Estimates, from a fitted model

ML-estimated energy gap [eV]:
Cs2Zn2S3 is 4.0
Rb1.9K0.1NaInF6 (Fm-3m, no. 225) is 7.5
Li0.5Na1.5Se is 2.9
Cs2HPO3 (P21/c, no. 14) is 6.3
KPrSiSe4 is 2.7
Sr3AlS4Cl (Pnma, no. 62) is 4.2
Ba0.92Cd0.08Fe2S2.26Se0.59 is 0.37
HfS1.67Te0.33 is 1.1
Ag1.001Ga4.386Se7.7517Te0.8613 is 1.9
Rb3SmSi2Hg3S10 is 2.8
NaSr2Al9C2O20 is 6.4
Cs3Fe2SbBr12 is 1.9
CsV(CuS2)2 is 1.5
CuGd3Br3O is 1.0
Cd0.08Zn0.92As is 0.9
Pr(AlO2)3 is 6.1
Cd2SiHg2S6 is 2.4
Cu2ZnSn0.68Si0.32S4 is 1.8
VS1.95Se0.05 is 0.58
CuInSe1.9Te0.1 is 1.0
K2Hg2S3 is 2.6
Na0.16Rb1.84PdC2 is 2.7
Fe0.97Ga0.03F2 (P42/mnm, no. 136) is 5.8
Sr3Ga2N4 is 2.4